LaSbS4 (space group P2_1/m) | ML-r2SCAN+rVV10 | predicted bandgap energy: 0.5 eV
HoScV4 (space group P6/mmm) | ML-r2SCAN | modulus of rigidity: 39 GPa
BePb on an a-HfO2 substrate | ML-r2SCAN (remark: a learned potential made the glass) | unrelaxed work of separation: 1.6 J m⁻²
non-crystalline Si0.72C0.06N0.22 (3.109 g/cm3) | ML-r2SCAN+rVV10 (remark: a learned potential made the glass) | energy of formation: -0.1 eV/atom
La2Mo4O15 (space group P2_1/c) | ML-r2SCAN | optical permittivity ε_opt: 3.6
SrHf4(AsO4)6 (space group P4/nmm), Sr and Hf on each other's sites, charge: 0 | ML-r2SCAN | formation energy of a pair of neighbouring anti-site defects: 3.8 eV
Sn (100)/α-In2Se3 monolayer (octahedral In down) contact | ML-r2SCAN+rVV10 with HSE06 band edges (remark: this method failed a lab check) | electron injection barrier: -0.5 eV
NaK2Ca2Cl7 (space group P1) | ML-HSE06 | predicted bandgap energy: 6.6 eV